Estimated by a model fitted to DFT

[surrogate r²SCAN+rVV10] WN (10-10) with a VP (10-10) overlayer: ideal work of separation (W_sep) = 1.2 J m-2